Calculated results with some random noise added

1. corundum (Al2O3), La occupying one Al site adjacent to Ge substituting for Al: approximate HSE06 (remark: some electrons of Ge_Al–La_Al(-3) may be the host's own; some electrons of Ge_Al(-3) may be the host's own) binding energy (positive if they attract) (Ge_Al(-3) + La_Al(0) → Ge_Al–La_Al(-3)) 0.92 eV
2. wurtzite AlN, Si substituting for Al next to an extra, interstitial N atom: approximate HSE06 pair binding energy for a Fermi level at the valence band's top -1.58 eV
3. β-Ga2O3, Fe on Ga's site next to Ge on Ga's site: approximate HSE06 transition level for +1/0 relative to the VBM 3.36 eV
4. α-quartz SiO2 [P3221], vacancy on the O site paired with the Si vacancy: approximate HSE06 (remark: v_O–v_Si(-2) may not be converged; the host may rearrange around v_Si(-2)) binding energy for v_O(0) + v_Si(-2) → v_O–v_Si(-2) 5.71 eV
5. m-ZrO2, H at an interstitial site and an extra O atom between lattice sites side by side: approximate HSE06 ε(+1/-1) referenced to the valence band edge 1.88 eV
6. monoclinic HfO2 [P21/c], first-neighbour pair formed by Nb on the Hf sublattice and In substituting for Hf: approximate HSE06 ε(+1/0) measured down from the conduction band edge 5.17 eV
7. zinc-blende BAs, C_As substitution next to Si in place of one As atom: approximate HSE06 binding energy of the neutral pair -0.14 eV
8. HfZrO4 [Pc], nearest-neighbor pair of W in place of one Hf atom and a Sc atom occupying a Hf site, an ordered alloy: approximate HSE06 (remark: some electrons of Sc_Hf–W_Hf(-4) may be the host's own; some electrons of Sc_Hf–W_Hf(-5) may be the host's own) ε(-4/-5) above the valence band maximum 6.19 eV
9. 4H-SiC, substitutional F on the C sublattice next to Si at a C site: approximate HSE06 binding energy when E_F lies at mid-gap 1.65 eV
10. wurtzite GaN, one Fe atom in place of a host Ga atom immediately neighbouring the Zn-on-Ga substitution: approximate HSE06 binding energy of the neutral pair 0.25 eV
11. alpha-quartz GeO2, 1NN complex of substitutional Si on the Ge site with substitutional N on the O site: approximate HSE06 binding energy with pair and constituents neutral -0.38 eV
12. crystalline InGaZnO4, with Ga and Zn ordered in rows, one Al atom in place of a host Ga atom with a single F interstitial as its nearest neighbour: approximate HSE06 (remark: Al_Ga–F_i can rearrange into a lower defect; F_i can rearrange into a lower defect) binding energy (positive if they attract) (Al_Ga(0) + F_i(+2) → Al_Ga–F_i(+2)) 0.31 eV